Surrogate-model predictions

| formula | functional | remark | result |
|---|---|---|---|
| In (101)/Ru-terminated RuSi (111) interface | estimated r2SCAN+rVV10 | this method has passed no lab check, and failed one on pairs that react | work of interfacial separation per unit area 2.53 J/m² |
| rhombohedral Y₆WO₁₂ (101̄1)/hexagonal BeO (112̄0) stack | estimated r2SCAN+rVV10 | - | interface separation energy 1.37 J/m² |